Estimates from a network trained on simulations for materials that may not exist:

ML-r2SCAN predicts that MoTl$_2$(011) in Fddd, No. 70 has a surface energy σ of 0.49 J/m2.

ML-r2SCAN predicts that Mg$_3$MnIn$_3$GaCo in P3m1, No. 156 has a B$_0$ of 60 GPa.

ML-r2SCAN+rVV10 gives amorphous Sb3Si4Te76In17 (remark: a learned potential made the glass) a ΔE$_f$ of -0.08 eV/atom.

ML-r2SCAN+rVV10 with HSE06 band edges gives orthorhombic As$_2$O$_5$(110)/orthorhombic BaMgF$_4$(010) a VBO (As$_2$O$_5$ − BaMgF$_4$) of 1.90 eV.

ML-r2SCAN+rVV10 predicts that Ca$_3$Te$_2$OsBr$_2$Cl$_4$O$_7$ in Pnma, No. 62 has an estimated band-gap energy of 1.85 eV.

ML-r2SCAN predicts that LaInAg2SeSO2 in P-1 has a hole effective mass m$_h$* of 0.87 m₀.

ML-HSE06+SOC gives a Si$_{0.46875}$Ge$_{0.4375}$Sn$_{0.09375}$/Si$_{1-x}$Ge$_x$ (x = 0.375) heterostructure (substrate: Si$_{0.5}$Ge$_{0.5}$(001)) (remark: this method failed a lab check) a VBO (Si$_{0.46875}$Ge$_{0.4375}$Sn$_{0.09375}$ − Si$_{0.625}$Ge$_{0.375}$) of 0.34 eV.

ML-r2SCAN with HSE06 band edges predicts that the InGaAs$_2$(001)/Ta$_2$C interface (remark: this method failed a lab check) has an electron injection barrier of -0.15 eV.

ML-r2SCAN+rVV10 predicts that amorphous ZrSnGeO$_x$ (Zr:Sn:Ge = 45:36:19) (remark: a learned potential made the glass) has an elastic modulus (E) of 119 GPa.

ML-r2SCAN gives Ta$_4$GaSn in P4/mmm, No. 123 a ΔH$_f$ of -0.09 eV/atom.

ML-r2SCAN with HSE06's shift predicts that amorphous In41Zn28Si20W11 oxide (remark: a learned potential made the glass; this method failed a lab check) has an estimated optical band gap (Tauc) of 3.45 eV.

ML-r2SCAN+rVV10 with HSE06 band edges predicts that the Cd(0001)/KCl(110) interface has an electron injection barrier of 2.63 eV.

ML-PBEsol gives YMg$_9$Cu$_2$(001) in I4$_1$/amd, No. 141 a work function φ of 3.54 eV.

ML-r2SCAN predicts that NaAlSn$_3$Ge$_{32}$ in P1, No. 1 has an average electron effective mass of 0.131 m₀.

ML-HSE06 gives RbKAl2Cl8 in R-3 an estimated band-gap energy of 6.96 eV.

an ML model of a learned potential gives amorphous Si$_{0.69}$Sc$_{0.31}$O$_x$ a mass density ρ$_m$ of 2.58 g/cm^3.

ML-r2SCAN gives a dilute Cu dopant in Ba in P6$_3$/mmc, No. 194 an enthalpy of dissolution of the solute from its elemental form of 0.75 eV.

ML-r2SCAN predicts that Sc$_3$CdO in Pm$\bar{3}$m, No. 221 has a plasma energy of 2.86 eV.

ML-r2SCAN gives the CdSe(0001)/PdGa$_5$ interface an interface energy per unit area of 0.18 J/m2.

ML-r2SCAN gives crystalline MoRe on amorphous Al2O3 with 2 O/nm² between them (remark: a learned potential made the glass; this method failed a lab check) an effective work function (EWF) of 4.56 eV.

ML-r2SCAN+rVV10 predicts that Pm-3m KMgF3(100) on Fddd TiGe2(111) (remark: this method failed a lab check) has a work of separation W$_{sep}$ of 0.42 J/m2.

ML-r2SCAN+rVV10 gives cubic LaAlO$_3$(110) with a trigonal BaMg$_2$Bi$_2$(0001) overlayer (remark: this method failed a lab check) a work of separation W$_{sep}$ of 0.94 J/m2.

ML-r2SCAN predicts that the (001) surface of LiLa5Nd2Se5S5 in P-42m has a work function φ of 3.05 eV.

ML-r2SCAN+rVV10 gives the Rh(111)/KCl(001) interface (remark: this method failed a lab check) a work of separation W$_{sep}$ of 0.52 J/m2.